Estimated by a model fitted to DFT

formula & functional & remark & ideal work of separation (W_sep) [J m-2] \\
\hline
Pb(001) on IrO2(110) (rutile structure) & ML-predicted r2SCAN+rVV10 & this method has passed no lab check, and failed one on pairs that react & 1.8 \\